Estimated by a model fitted to DFT

We ran ML-predicted r2SCAN+rVV10 on CoSi(100) on top of MgSe(100) (remark: this method failed a lab check: work of separation) and found that its interface separation energy is 0.88 J m⁻².

We ran ML-predicted r2SCAN+rVV10 on Cu3Au(100) on top of NaMgF3(001) (remark: this method failed a lab check: work of separation) and found that its interface separation energy is 0.54 J m⁻².

We ran ML-predicted r2SCAN+rVV10 on P6/mmm YB2(10-11) on Pa-3 PdSb2(100) and found that its interface separation energy is 1.76 J m⁻².

When Ti5Se4(100) on top of RuB2(110) is calculated with ML-predicted r2SCAN+rVV10, the interface separation energy is 1.87 J m⁻².

When Pm-3m MgPd(100) on P42/mnm CrO2(110) is calculated with ML-predicted r2SCAN+rVV10, the interface separation energy is 2.93 J m⁻².

When WSi2(101) on top of Be2C(111) is calculated with ML-predicted r2SCAN+rVV10 (remark: this method failed a lab check: work of separation), the interface separation energy is 1.22 J m⁻².

We ran ML-predicted r2SCAN+rVV10 on P-3m1 ZrS2(0001) on F-43m GaN(110) and found that its interface separation energy is 0.44 J m⁻².

We ran ML-predicted r2SCAN+rVV10 on TiPtGe(110) on top of CdSiAs2(101) and found that its interface separation energy is 1.61 J m⁻².

We ran ML-predicted r2SCAN+rVV10 on IrO2(110) on top of CuInO2(01-12) (remark: this method failed a lab check: work of separation) and found that its interface separation energy is 2.37 J m⁻².

We ran ML-predicted r2SCAN+rVV10 on the interface between Li(110) and Si-terminated W5Si3(110) (remark: this method has passed no lab check, and failed one on pairs that react) and found that its work of interfacial separation per unit area is 2.14 J m⁻².

When Zr(0001) on MoB(110) (α-MoB structure) is calculated with ML-predicted r2SCAN+rVV10 (remark: this method has passed no lab check, and failed one on pairs that react), the work of interfacial separation per unit area is 4.38 J m⁻².

When ZrW2(111) on top of ZrMo2(111) is calculated with ML-predicted r2SCAN+rVV10, the interface separation energy is 6.68 J m⁻².

When Pnma Cr3C2(001) on Fm-3m Rh2P(100) is calculated with ML-predicted r2SCAN+rVV10, the interface separation energy is 5.49 J m⁻².

When LiPb(10-11) on top of YB4(001) is calculated with ML-predicted r2SCAN+rVV10, the interface separation energy is 2.98 J m⁻².

We ran ML-predicted r2SCAN+rVV10 on P63mc PbI2(0001) on R-3m Sr3P2O8(0001) and found that its interface separation energy is 0.22 J m⁻².

We ran ML-predicted r2SCAN+rVV10 on Ta4N5(001) on top of Ca4Sb2O(001) (remark: this method failed a lab check: work of separation) and found that its interface separation energy is 1.66 J m⁻².